To the reader: each result here is what a machine-learned model estimates the named functional would give, not a calculation or measurement. Some random noise has been added.

For the Mo (110)/HfO$_2$ (100) (polar orthorhombic hafnia type) stack with Mn impurities at 9.9e14 cm⁻² between the layers (remark: this method failed a lab check: a work of adhesion's change between two substrates), the estimated r²SCAN+rVV10 relaxed work of separation (impurity left on the energetically preferred surface) is about 2.4 J/m2.
The value we adopt for the estimated r²SCAN+rVV10 relaxed work of separation (impurity left on the energetically preferred surface) of the Rh (111)/rock salt-structured VN (001) interface after the addition of 0.19 ML of H (remark: this method has passed no lab check, and failed one on pairs that react) is 2.0 J/m2.
Density functional theory with estimated r²SCAN+rVV10 puts the interfacial work of separation for a film of TiAl (101) on HfO$_2$ (210) (polar orthorhombic hafnia type) with H at a coverage of 1/2 ML at the interface (remark: this method failed a lab check: a work of adhesion's change between two substrates) at about 1.3 J/m2.
For Pb (111) deposited over 11.8 N atoms per square nanometre on Hf-terminated aluminium diboride-structured HfB$_2$ (0001) (remark: this method has passed no lab check, and failed one on pairs that react), the relaxed separation energy per unit area expected from estimated r²SCAN+rVV10 is about 1.35 J/m2.
Within estimated DFT (r2SCAN), the interfacial work of separation (both surfaces relaxed, impurity retained by the one that binds it more strongly) for Si-terminated FeSi-structured CoSi (111) coated with Au (001), with S at an areal density of 3.0 nm^-2 at the boundary (remark: not checked against measurements) comes to 1.4 J/m2.
The estimated r²SCAN+rVV10 data give the relaxed work of separation (cost per unit area of detaching the film, with the impurity on the more favourable face) for Cu$_3$Au (111) in contact with TiO$_2$ (110) (rutile type) across an interface containing S at an areal density of 9.4 nm^-2 (remark: this method failed a lab check: a work of adhesion's change between two substrates) as about 0.53 J/m2.
The short answer is that the estimated r²SCAN+rVV10 relaxed separation work for Cr (110) on anti-CdI2-structured Ta$_2$C (0001) with B at 9.8 atoms per nm² between them (remark: this method has passed no lab check, and failed one on pairs that react) is about 5.3 J/m2.
The estimated r²SCAN+rVV10 prediction for the work of separation of Pd (001) on rutile-structured SnO$_2$ (101) with a sheet density of 7.4e14 C atoms per cm² where the two meet (remark: this method failed a lab check: a work of adhesion's change between two substrates) is 0.9 J/m2.
Estimated r²SCAN+rVV10 puts the film-substrate work of separation (including relaxation, with the impurity remaining on the surface where it is more stable) for the NiAl (110)/γ-LiAlO2-structured LiAlO$_2$ (100) junction incorporating Si at 10.1 atoms per nm² (remark: this method failed a lab check: a work of adhesion's change between two substrates) at about 0.54 J/m2.
At the estimated r²SCAN+rVV10 level, the interfacial work of separation (both surfaces relaxed, impurity retained by the one that binds it more strongly) for Cd (0001) on HfO$_2$ (001) (tetragonal zirconia type) with C at an areal density of 3.4 nm^-2 trapped beneath the film (remark: this method failed a lab check: a work of adhesion's change between two substrates) is 0.5 J/m2.
The estimated r²SCAN+rVV10 result for the relaxed work of separation of the Cr (110)/MnP-structured NiGe (210) stack with 13.0 Cl atoms per square nanometre between the layers (remark: this method has passed no lab check, and failed one on pairs that react) is about 0.7 J/m2.
Applied to the Mo (110)/Co2Si-structured Ni$_2$Si (100) junction incorporating 9.0 Zr atoms per square nanometre (remark: not checked against measurements), estimated DFT (r2SCAN) gives the relaxed film-substrate work of separation as 3.64 J/m2.
The predicted film-substrate work of separation (including relaxation, with the impurity remaining on the surface where it is more stable) for SiO$_2$ (0001) (quartz type) covered first with 3.2e14 Mn atoms per square centimetre and then with Co (0001) (remark: this method failed a lab check: a work of adhesion's change between two substrates), using estimated r²SCAN+rVV10, is 0.5 J/m2.
Density functional theory with estimated r²SCAN+rVV10 puts the work of separation after relaxation for In (101) deposited over 1.1e15 B atoms per square centimetre on rutile-structured RuO$_2$ (110) (remark: this method has passed no lab check, and failed one on pairs that react) at 1.0 J/m2.
The estimated DFT (r2SCAN) number for the relaxed separation work (lower of the values for leaving the impurity on the film or on the substrate) of Ga (010) bonded to Ta-terminated TaN (10-11) (tungsten carbide type) with 6.7 atoms of B per square nanometre in between (remark: not checked against measurements) is 2.86 J/m2.
Estimated r²SCAN+rVV10 predicts the relaxed interfacial work of separation for RuAl (110) deposited over F at a coverage of 0.45 ML on Sr-terminated orthorhombic perovskite-structured SrHfO$_3$ (101) (remark: this method failed a lab check: a work of adhesion's change between two substrates) to be 1.48 J/m2.
The predicted relaxed separation energy per unit area for Bi (0001) on wurtzite-structured ZnO (10-10) with 6.0 atoms of Ti per square nanometre between them (remark: this method failed a lab check: a work of adhesion's change between two substrates), using estimated r²SCAN+rVV10, is 1.61 J/m2.
The estimated r²SCAN+rVV10 result for the work of separation (relaxed, with the impurity staying on whichever surface gives the lower energy) of the Mo (110)/HfO$_2$ (100) (polar orthorhombic hafnia type) junction incorporating 7.9e14 H atoms per square centimetre (remark: this method failed a lab check: a work of adhesion's change between two substrates) is 1.6 J/m2.
